Estimated by a model fitted to DFT

formula  functional  remark  W<sub>sep</sub> [J/m2]
monoclinic NbAs<sub>2</sub>(001)/cubic DyH<sub>2</sub>(111) junction  ML-r2SCAN+rVV10  -  2.38
CsCl-type PrHg(110)/orthorhombic Cu<sub>3</sub>Sn(100) junction  ML-r2SCAN+rVV10  -  2.01
Cmcm ScGe(010) on I4/mcm Ta2Si(101)  ML-r2SCAN+rVV10  -  2.93
C15 YNi<sub>2</sub>(111)/hexagonal Li<sub>3</sub>P(10-10) junction  ML-r2SCAN+rVV10  this method failed a lab check: work of separation  2.12
orthorhombic Mo<sub>2</sub>C(101)/orthorhombic MgTe<sub>2</sub>O<sub>5</sub>(010) junction  ML-r2SCAN+rVV10  this method failed a lab check: work of separation  2.22
Td-WTe<sub>2</sub>(001)/orthorhombic BaAg<sub>2</sub>(011) junction  ML-r2SCAN+rVV10  -  0.79
cubic RuAl(100)/sulvanite-type Cu<sub>3</sub>TaTe<sub>4</sub>(100) junction  ML-r2SCAN+rVV10  this method failed a lab check: work of separation  2.79
Fm-3m LiBr(100) on Fd-3m MgAl2O4(100)  ML-r2SCAN+rVV10  -  1.16
cubic NbC(100)/hexagonal Dy(0001) junction  ML-r2SCAN+rVV10  -  2.87
orthorhombic Mo<sub>2</sub>C(010)/cubic TbHg(111) junction  ML-r2SCAN+rVV10  -  3.67
Im-3m Ta(100) on F-43m BAs(110)  ML-r2SCAN+rVV10  this method failed a lab check: work of separation  3.16
cubic LaNi<sub>2</sub>(100)/fcc Au(111) junction  ML-r2SCAN+rVV10  -  2.83
L12 Ni<sub>3</sub>Si(100)/monoclinic Gd<sub>3</sub>BiO<sub>3</sub>(20-1) junction  ML-r2SCAN+rVV10  this method failed a lab check: work of separation  2.85
cubic CoO(100)/kesterite Cu<sub>2</sub>ZnGeTe<sub>4</sub>(001) junction  ML-r2SCAN+rVV10  -  0.96
Sc(0001)/TiAl-terminated antiperovskite-type Ti<sub>3</sub>AlN(001)  ML-r2SCAN+rVV10  this method has passed no lab check, and failed one on pairs that react  3.03
Fm-3m Ni(110) on P4/mbm Mo3B2(201)  ML-r2SCAN+rVV10  -  4.79